{"formula": "tetragonal Sr2GaMoO6", "sg": "I4/m", "xc": "ML-r²SCAN", "mean linear CTE at 300 K [ppm/K]": 9.8}
{"formula": "MgCd3Se4", "sg": "P-43m", "xc": "ML-r2SCAN+rVV10, quasi-harmonic to first order", "average linear CTE at 300 K (r2SCAN) [ppm/K]": 4.0}
{"formula": "tetragonal HfZrSnC", "sg": "I4", "xc": "ML-r²SCAN", "mean linear CTE at 300 K [ppm/K]": 7.4}
{"formula": "BiP", "sg": "F-43m", "xc": "ML-r2SCAN+rVV10", "mean linear CTE at 300 K [ppm/K]": 5.4}
{"formula": "trigonal Ca3Ta6O11", "sg": "P-3m1", "xc": "ML-r2SCAN, quasi-harmonic to first order", "average linear CTE at 300 K (r2SCAN) [ppm/K]": 5.5}
{"formula": "trigonal InTa3N6", "sg": "P-31m", "xc": "ML-r2SCAN, quasi-harmonic to first order", "average linear CTE at 300 K (r2SCAN) [ppm/K]": 8.1}
{"formula": "monoclinic Hf6Ta4N5", "sg": "Pc", "xc": "ML-r²SCAN", "mean linear CTE at 300 K [ppm/K]": 5.7}
{"formula": "tetragonal Lu2Mo2O7", "sg": "I4_1/a", "xc": "ML-r2SCAN+U", "mean linear CTE at 300 K [ppm/K]": 9.2}
{"formula": "L21 Co2TiGa", "xc": "ML-r2SCAN, quasi-harmonic to first order", "average linear CTE at 300 K (r2SCAN) [ppm/K]": 9.6}
{"formula": "hexagonal Fe3InMo2", "sg": "P6/mmm", "xc": "ML-r2SCAN, quasi-harmonic to first order", "average linear CTE at 300 K (r2SCAN) [ppm/K]": 9.6}
{"formula": "tetragonal NPt2", "sg": "I4/mmm", "xc": "ML-r²SCAN", "mean linear CTE at 300 K [ppm/K]": 8.0}
{"formula": "ZnSiP2", "sg": "I-42d", "xc": "ML-r2SCAN, quasi-harmonic to first order", "average linear CTE at 300 K (r2SCAN) [ppm/K]": 5.3}
{"formula": "monoclinic RaIn4Te7", "sg": "Pc", "xc": "ML-r2SCAN+rVV10", "mean linear CTE at 300 K [ppm/K]": 11.1}
{"formula": "orthorhombic Sc2ZrAs3", "sg": "Pnma", "xc": "ML-r2SCAN, quasi-harmonic to first order", "average linear CTE at 300 K (r2SCAN) [ppm/K]": 10.2}
{"formula": "Sc9Zn3WC4", "sg": "P4332", "xc": "ML-r²SCAN", "mean linear CTE at 300 K [ppm/K]": 8.5}
{"formula": "tetragonal NiV2O6", "sg": "P4_2/mnm", "xc": "ML-r2SCAN+U", "mean linear CTE at 300 K [ppm/K]": 10.4}
{"formula": "cubic Ba4FeCuTc", "sg": "Fd-3m", "xc": "ML-r2SCAN, quasi-harmonic to first order", "average linear CTE at 300 K (r2SCAN) [ppm/K]": 17.8}
{"formula": "cubic Ag3Sn2Ge3As6", "sg": "I-43m", "xc": "ML-r²SCAN", "mean linear CTE at 300 K [ppm/K]": 11.4}
{"formula": "orthorhombic Sc3AsP", "sg": "Pmmn", "xc": "ML-r2SCAN+rVV10", "mean linear CTE at 300 K [ppm/K]": 10.7}
{"formula": "rhombohedral BeS6O12", "sg": "R3", "xc": "ML-r2SCAN, quasi-harmonic to first order", "average linear CTE at 300 K (r2SCAN) [ppm/K]": 24.1}
{"formula": "tetragonal CaLa2Sn9Ir3", "sg": "I4mm", "xc": "ML-r2SCAN, quasi-harmonic to first order", "average linear CTE at 300 K (r2SCAN) [ppm/K]": 10.9}
{"formula": "Y4Ti3O12", "sg": "Ama2", "xc": "ML-r²SCAN", "mean linear CTE at 300 K [ppm/K]": 8.4}
{"formula": "cubic Ni5PtSe8", "sg": "F-43m", "xc": "ML-r²SCAN", "mean linear CTE at 300 K [ppm/K]": 10.4}
{"formula": "triclinic Ti2GeO6", "sg": "P-1", "xc": "ML-r2SCAN, quasi-harmonic to first order", "average linear CTE at 300 K (r2SCAN) [ppm/K]": 5.1}
{"formula": "TiMn2SnO8", "sg": "C2/m", "xc": "ML-r2SCAN, quasi-harmonic to first order", "average linear CTE at 300 K (r2SCAN) [ppm/K]": 5.4}
{"formula": "cubic Al5Sn", "sg": "F-43m", "xc": "ML-r2SCAN, quasi-harmonic to first order", "average linear CTE at 300 K (r2SCAN) [ppm/K]": 21.1}
{"formula": "orthorhombic Ta3Cu2Pd6Pt7", "sg": "Amm2", "xc": "ML-r²SCAN", "mean linear CTE at 300 K [ppm/K]": 9.2}
{"formula": "cubic VMo3", "sg": "Pm-3n", "xc": "ML-r2SCAN, quasi-harmonic to first order", "average linear CTE at 300 K (r2SCAN) [ppm/K]": 5.4}
{"formula": "tetragonal SrRu2", "sg": "I4_1/amd", "xc": "ML-r2SCAN, quasi-harmonic to first order", "average linear CTE at 300 K (r2SCAN) [ppm/K]": 9.8}
{"formula": "TiS", "sg": "P-6m2", "xc": "ML-r²SCAN", "mean linear CTE at 300 K [ppm/K]": 8.2}
{"formula": "triclinic Zr40Sc3V2Si35", "sg": "P-1", "xc": "ML-r2SCAN, quasi-harmonic to first order", "average linear CTE at 300 K (r2SCAN) [ppm/K]": 7.6}
{"formula": "orthorhombic La3Bi2Te", "sg": "Immm", "xc": "ML-r2SCAN, quasi-harmonic to first order", "average linear CTE at 300 K (r2SCAN) [ppm/K]": 10.8}